{"compound": "ordered Hg0.625Cd0.375S", "space_group": "I-4m2", "method": "ML-r2SCAN meta-GGA", "elastic shear modulus [GPa]": 15}
{"compound": "strontium magnesium sulfide SrMg2S3", "space_group": "P-3m1", "system": "Ag-for-Mg substitution (AgMg), at the chemical potential limit most favorable to the defect", "method": "ML-r2SCAN with HSE06 band edges", "remark": "further charges may be stable", "E_form (EF at midgap) [eV]": 0.1}
{"compound": "palladium platinum chloride PdPtCl6", "space_group": "C2/m", "method": "ML-r2SCAN+rVV10", "E_f [eV per atom]": -0.6}
{"compound": "lithium palladium sulfide Li2Pd3S4", "space_group": "Fddd", "method": "ML-r2SCAN+rVV10", "hole effective mass mh* [m0]": 1.5}
{"compound": "PbTiV(PO4)3", "space_group": "Cc", "method": "ML-r2SCAN+U", "me* [m0]": 14}
{"compound": "Mg4RhAg3 intermetallic", "space_group": "P4/mmm", "system": "Rh/Mg site exchange, charge: 0", "method": "ML-r2SCAN meta-GGA", "site-exchange energy for two neighboring atoms [eV]": 1.6}
{"compound": "BaTiSi3O9", "space_group": "P-6c2", "system": "Al on Ti's site", "method": "ML-HSE06 hybrid DFT", "remark": "further charges may be stable", "(0/1-) thermodynamic transition level above the valence band edge [eV]": 0.9}
{"compound": "ScCu2 intermetallic", "space_group": "Cmmm", "method": "ML-r2SCAN meta-GGA", "E_f [eV per atom]": -0.2}
{"compound": "Ca2Ag3Zn4Al intermetallic", "space_group": "P-4m2", "method": "ML-r2SCAN meta-GGA", "estimated band-gap energy [eV]": 0.0}
{"compound": "Ge4SeS3", "space_group": "I-43m", "system": "neutral S vacancy, S-rich", "method": "ML-r2SCAN meta-GGA", "formation enthalpy [eV]": 2.3}
{"compound": "strontium copper manganese sulfide SrCuMnS3", "space_group": "P2_1/m", "method": "ML-r2SCAN meta-GGA", "bulk modulus [GPa]": 59}
{"compound": "yttrium telluride YTe3", "space_group": "Cmcm", "method": "ML-PBEsol with spin–orbit coupling", "intrinsic resistivity at 300 K [uOhm cm]": 20}
{"compound": "germanium/amorphous Ta0.9Y0.1O2.4 interface", "method": "ML-r2SCAN with hybrid band edges", "remark": "a learned potential made the glass; this method failed a lab check", "conduction band discontinuity (barrier for electrons) [eV]": 1.7}
{"compound": "amorphous Y2Si2O7 on Ge", "method": "ML-r2SCAN with hybrid band edges", "remark": "a learned potential made the glass; this method failed a lab check", "conduction band discontinuity (barrier for electrons) [eV]": 3.4}
{"compound": "bismuth sulfide Bi2S3", "space_group": "Pnma", "system": "Bi/S site exchange, charge: 0", "method": "ML-r2SCAN+rVV10", "site-exchange energy for two neighboring atoms [eV]": 3.0}
{"compound": "Ba2GeTe4(10-1) surface", "space_group": "P2_1/m", "system": "from the bulk band edges", "method": "ML-HSE06 hybrid DFT", "IP [eV]": 4.3}
{"compound": "non-crystalline Si0.64Al0.2Na0.16O1.66", "method": "ML-r2SCAN+rVV10", "remark": "a learned potential made the glass", "Young's modulus E [GPa]": 65}
{"compound": "Cr3Sn5Te15Au4", "space_group": "P4/mmm", "method": "ML-r2SCAN+rVV10", "plasma frequency [eV]": 2.4}
{"compound": "mercury cadmium zinc selenide Hg2CdZnSe4", "space_group": "C2", "system": "interstitial H (H_i)", "method": "ML-HSE06 hybrid DFT", "remark": "further charges may be stable", "(1+/0) thermodynamic transition level above the valence band edge [eV]": 0.9}
{"compound": "Li2HgHfO4", "space_group": "P3121", "method": "ML-HSE06 hybrid DFT", "ε_inf": 3.8}
{"compound": "BaSr2(AsO4)2", "space_group": "R-3", "method": "ML-HSE06 hybrid DFT", "ε_inf": 3.1}
{"compound": "PbSb2S4", "space_group": "R-3m", "system": "S migration by the vacancy mechanism, charge: -2, path: the easiest", "method": "ML-r2SCAN+rVV10 on a learned potential's paths", "activation barrier for hopping [eV]": 0.8}
{"compound": "BeSiAsP", "space_group": "I2_12_12_1", "system": "Nb-for-Si substitution (NbSi)", "method": "ML-HSE06 hybrid DFT", "remark": "further charges may be stable", "(1+/0) thermodynamic transition level above the valence band edge [eV]": 0.4}
{"compound": "molybdenum disilicide (001) (I4/mmm)/cadmium selenide (110) (F-43m) contact", "method": "ML-r2SCAN+rVV10 with HSE06 band edges", "remark": "this method failed a lab check", "n-type SBH [eV]": -0.1}
{"compound": "wurtzite NiO", "system": "O vacancy hopping, ion charge: -2, path: the easiest", "method": "ML-r2SCAN on a learned potential's paths", "activation barrier for hopping [eV]": 1.8}
{"compound": "Y2FeRh3 intermetallic", "space_group": "P6_3/mmc", "system": "(10-12) surface", "method": "ML-DFT (PBEsol)", "work function [eV]": 3.3}
{"compound": "Zn2TiTe4", "space_group": "P3", "method": "ML-r2SCAN+rVV10", "bulk modulus [GPa]": 33}
{"compound": "tantalum niobium tin phosphide TaNbSn2P2", "space_group": "P4mm", "method": "ML-r2SCAN meta-GGA", "bulk modulus [GPa]": 136}
{"compound": "Ba2SrIn2CuF14", "space_group": "C2/m", "system": "Cu/In site exchange, charge: 0", "method": "ML-r2SCAN meta-GGA", "site-exchange energy for two neighboring atoms [eV]": 0.5}
{"compound": "aluminum tin oxide Al2Sn2O7", "space_group": "P2_1/c", "method": "ML-r2SCAN meta-GGA", "electronic contribution to the dielectric constant from r2SCAN": 3.4}
{"compound": "silver nickel vanadium oxide AgNiVO4", "space_group": "P2_1/m", "method": "ML-r2SCAN+U", "remark": "without LO-TO splitting", "highest optical phonon frequency at Γ [cm^-1]": 871}
{"compound": "calcium arsenide CaAs2", "space_group": "I4_122", "method": "ML-HSE06+D3", "estimated band-gap energy [eV]": 1.0}